Approximate values from a learned model for known or invented materials:

ML-r²SCAN+rVV10 with HSE06 band edges run on Mo (110) on KBr (110) finished: n-type SBH = 1.47 eV
ML-r²SCAN+rVV10 with HSE06 band edges run on Ce(001) on SnO(001) (litharge structure) finished: n-type SBH = -0.34 eV
ML-r²SCAN+rVV10 with HSE06 band edges run on Pt (001) on BaO-terminated BaZrO3 (001) finished: n-type SBH = 2.09 eV
ML-r²SCAN+rVV10 with HSE06 band edges run on Cd (0001) on La-terminated La2SiO5 (010) finished: n-type SBH = 2.31 eV
ML-r²SCAN+rVV10 with HSE06 band edges run on TiN(001) on Nb2O5(100) (B-type pentoxide structure) finished: n-type SBH = 0.38 eV
ML-r²SCAN+rVV10 with HSE06 band edges run on Cr (110) on LiGaO2 (010) finished: n-type SBH = 0.96 eV
ML-r²SCAN+rVV10 with HSE06 band edges run on Pt(111) on Si-ended La2SiO5(010) (X1 oxyorthosilicate structure) finished: n-type SBH = 3.19 eV
ML-r²SCAN+rVV10 with HSE06 band edges run on Tl(0001) on Al2O3(100) (β-gallia structure) finished: n-type SBH = 2.12 eV
ML-r²SCAN+rVV10 with HSE06 band edges run on Ag (001) on quartz-structured GeO2 (0001) finished: n-type SBH = 0.22 eV
ML-r²SCAN+rVV10 with HSE06 band edges run on Mo(110) on SiC(10−10) (4H structure) finished: n-type SBH = 1.56 eV
ML-r²SCAN+rVV10 with HSE06 band edges run on Hf (0001) on Bi2O3 (−101) finished: n-type SBH = 1.16 eV
ML-r²SCAN+rVV10 with HSE06 band edges run on Zr (0001) on YOF (0001) finished: n-type SBH = 1.92 eV
ML-r²SCAN+rVV10 with HSE06 band edges run on Zn (0001) on SnO2-terminated BaSnO3 (001) finished: n-type SBH = -0.11 eV
ML-r²SCAN+rVV10 with HSE06 band edges run on Ag (111) on Y2O3 (110) finished: n-type SBH = 2.78 eV
ML-r²SCAN+rVV10 with HSE06 band edges run on Al(111) on ZnGa2O4(001) (spinel structure) finished: n-type SBH = 0.22 eV
ML-r²SCAN+rVV10 with HSE06 band edges run on Ru (0001) on Mg2SiO4 (100) finished: n-type SBH = 3.43 eV
ML-r²SCAN+rVV10 with HSE06 band edges run on TiN (001) on BeAl2O4 (100) finished: n-type SBH = 4.29 eV
ML-r²SCAN+rVV10 with HSE06 band edges run on Sc (0001) on LaInO3 (010) finished: n-type SBH = 0.81 eV
ML-r²SCAN+rVV10 with HSE06 band edges run on Y (0001) on YOF (0001) finished: n-type SBH = 1.42 eV
ML-r²SCAN+rVV10 with HSE06 band edges run on Cd(0001) on ZrO2(001) (baddeleyite structure) finished: n-type SBH = 0.91 eV
ML-r²SCAN+rVV10 with HSE06 band edges run on TiAl(101) on GeO2(100) (rutile structure) finished: n-type SBH = 0.04 eV
ML-r²SCAN+rVV10 with HSE06 band edges run on Co(0001) on BaSO4(100) (baryte structure) finished: n-type SBH = 3.27 eV
ML-r²SCAN+rVV10 with HSE06 band edges run on Sn (100) on KBr (110) finished: n-type SBH = 2.52 eV
ML-r²SCAN+rVV10 with HSE06 band edges run on Al (111) on Sc2Si2O7 (110) finished: n-type SBH = 1.36 eV
ML-r²SCAN+rVV10 with HSE06 band edges run on Cu (001) on rutile-structured TiO2 (110) finished: n-type SBH = 0.46 eV
ML-r²SCAN+rVV10 with HSE06 band edges run on Fe (110) on B2O3 (01−11) finished: n-type SBH = 3.29 eV
ML-r²SCAN+rVV10 with HSE06 band edges run on Ni (001) on CaWO4 (112) finished: n-type SBH = 1.36 eV
ML-r²SCAN+rVV10 with HSE06 band edges run on Zn (0001) on corundum-structured Al2O3 (11−20) finished: n-type SBH = 2.57 eV
ML-r²SCAN+rVV10 with HSE06 band edges run on Cu (111) on GaPO4 (01−12) finished: n-type SBH = 2.51 eV
ML-r²SCAN+rVV10 with HSE06 band edges run on In (101) on Al-terminated LiAlO2 (101) finished: n-type SBH = 2.76 eV
ML-r²SCAN+rVV10 with HSE06 band edges run on Pd (001) on Sr-terminated SrSnO3 (010) finished: n-type SBH = 1.00 eV
ML-r²SCAN+rVV10 with HSE06 band edges run on NiAl (110) on α-cristobalite-structured SiO2 (111) finished: n-type SBH = 4.49 eV